Estimated by a model fitted to DFT

compound; theory; remark; result
NaRhO2(10-14) on AgGaSe2(101); ML-r2SCAN+rVV10; -; work of separation per unit area 1.1 J m⁻²
Pd(100) on PrCd(111); ML-r2SCAN+rVV10; -; work of separation per unit area 3.8 J m⁻²
Cu(100) on Fe3Al(100); ML-r2SCAN+rVV10; -; work of separation per unit area 3.1 J m⁻²
P42/mnm CoGa3(001) on Pm-3m VRh3(100); ML-r2SCAN+rVV10; -; work of separation per unit area 4.6 J m⁻²
Be(0001) deposited on Ti-terminated 211 MAX-type Ti2AlC(0001); ML-r2SCAN+rVV10; this method has passed no lab check, and failed one on pairs that react; interface separation energy 4.4 J m⁻²
I4/mmm In(101) on Fm-3m LiI(100); ML-r2SCAN+rVV10; this method failed a lab check: work of separation; work of separation per unit area 0.3 J m⁻²
AlN(0001)A on V2O5(001); ML-r2SCAN+rVV10; -; work of separation per unit area 1.3 J m⁻²
P-3m1 ZrSe2(0001) on R-3m Cs2O(0001); ML-r2SCAN+rVV10; -; work of separation per unit area 0.5 J m⁻²
hexagonal CuAlO2(10-10) on CsPbCl3(100); ML-r2SCAN+rVV10; -; work of separation per unit area 0.5 J m⁻²
SiC2N4(100) on Sr4P2O(001); ML-r2SCAN+rVV10; -; work of separation per unit area 0.7 J m⁻²
TiAlN2(110) [rock salt (100)] on FeNi(101); ML-r2SCAN+rVV10; -; work of separation per unit area 2.7 J m⁻²
Ce(001) deposited on thortveitite-type Sc2Si2O7(110); ML-r2SCAN+rVV10; this method failed a lab check: a work of adhesion's change between two substrates; interface separation energy 1.3 J m⁻²
LaGa2(0001) on IrO2(101); ML-r2SCAN+rVV10; -; work of separation per unit area 4.1 J m⁻²
Pd7Se4(110) on MgO2H2(0001); ML-r2SCAN+rVV10; this method failed a lab check: work of separation; work of separation per unit area 0.5 J m⁻²
SmRh(111) on Mo(111); ML-r2SCAN+rVV10; -; work of separation per unit area 4.1 J m⁻²
I4/mmm ZrH2(101) on Cmcm TiSi2(001); ML-r2SCAN+rVV10; -; work of separation per unit area 2.5 J m⁻²
HoMg(100) on Au(111); ML-r2SCAN+rVV10; -; work of separation per unit area 3.3 J m⁻²
InTe(110) on Ti3Se4(10-10); ML-r2SCAN+rVV10; -; work of separation per unit area 1 J m⁻²
Pt(100) on BaMoO3(110); ML-r2SCAN+rVV10; -; work of separation per unit area 2.1 J m⁻²
Ta2B(101) on HoMg(100); ML-r2SCAN+rVV10; -; work of separation per unit area 3.3 J m⁻²
Pnma IrGe(001) on P6/mmm FeSn(10-10); ML-r2SCAN+rVV10; -; work of separation per unit area 2.5 J m⁻²
NiSb2(101) on hexagonal C(0001); ML-r2SCAN+rVV10; -; work of separation per unit area 0.3 J m⁻²
TiS3(001) on BeTe(110); ML-r2SCAN+rVV10; -; work of separation per unit area 0.2 J m⁻²
Tl(0001) deposited on rock salt-type MgO(110); ML-r2SCAN+rVV10; this method failed a lab check: a work of adhesion's change between two substrates; interface separation energy 0.9 J m⁻²